* N14H6S4 [Ama2]: ML-r2SCAN + SOC spin-orbit-induced spin splitting in the conduction band 0 meV